Estimates, from a fitted model

Columns: ML-estimated lattice constant c [angstroms]; ML-estimated average volume per atom [Å³]; ML-estimated total thermal conductivity [W/(m K)]; ML-estimated shear modulus [gigapascals]; ML-estimated highest phonon frequency [cm^-1]
Co₀.₅₇Fe₀.₄₃Sb₂O₄F₀.₄₉ (P4₂/mbc) 7.40 15.0 1.67 23 750
Rb₅GaMo₄O₁₆ (I4₁/a) 10.75 18.3 1.35 14 960
Fe₃Ga₉Si (P6₃/mmc) 7.09 15.2 7.0 67 340
TbGe2Pt5 (I4/mmm) 7.62 16.8 7.4 52 250
DyCo₄Si₂ (P4₂/mnm) 4.844 13.4 13.9 80 420
NiP₂F₁₂ (I4̄2d) 10.73 12.7 2.44 13 960
K₃NiCl₅ (I4/mcm) 11.09 27 1.25 8 310
Y₂Ho₃Pd₂Sb (I4/mcm) 6.40 25 3.72 26 170
SrFeNiAs₂ (I4/mmm) 11.56 19.0 9.4 32 260
ZrCr₆Ge₆ (P6/mmm) 8.14 14.2 3.57 100 320
LiMn₀.₉Ca₀.₁O₂ (R3̄m) 14.62 9.2 3.68 75 650
Hg₀.₉₄₉Ba₂CuO₃.₆₁₈S₀.₄₀₂ (P4/mmm) 12.03 19.3 1.26 27 740
Pd₈Ge (I4/mmm) 4.738 14.7 27.1 44 210
KLuO2 (R-3m) 20.82 15.3 5.9 60 500
YSn₃Pd (I4mm) 12.05 23 16.8 29 200
SbScY (P4/nmm) 9.15 25 10.7 44 240
Nd₂₆Al₉Ru₈ (P4/mbm) 9.31 26 0.91 22 250
InClSe (P4/nmm) 12.66 27 1.76 12 280
CdTl2GeS4 (I-42m) 6.98 25 0.62 13 390
In₃Sn₂Se₂ (R3̄m) 28.35 28 6.6 19 190
Cl4Cs2Ba (I4/mmm) 15.78 35 0.71 9 180
Gd0.3Y0.7Ni3 (R-3m) 24.84 14.6 15.5 59 290
Ta₀.₉₅Nb₀.₀₅V₀.₁₅S₂ (P3̄m1) 12.29 18.6 3.25 45 430
SrEu₂PtO₅ (P4̄b2) 6.68 13.8 3.43 56 600